Estimates, from a fitted model

# ML-estimated bandgap [electron-volts]; ML-estimated Debye temperature [K]
CaLaAl0.98Ga0.02S4: 3.50, 310
MgKNaH4: 4.69, 500
Ge0.1Pb0.9Se0.93S0.07: 0.28, 170
Mg7H12Cl2: 4.69, 550
Cs2Li0.8Na0.2ScI6: 3.10, 120
Rb4BAs3S7: 2.56, 170
Ca2FeSbO6: 2.28, 560
Cu6Nb2CaO12: 1.74, 470
Al0.56Ga0.44N: 4.67, 760
ordered CsIn0.5Al0.5Te2: 2.11, 120
AlLa3S6: 2.84, 290
Cs0.96Rb0.04NiI3: 1.48, 110
Sn0.92Se0.08O2: 3.90, 520
Ca3P2S8: 3.33, 310
In0.28Ga1.72HgSe4: 1.88, 200
RbAlBP1.85As0.15HO9: 6.82, 510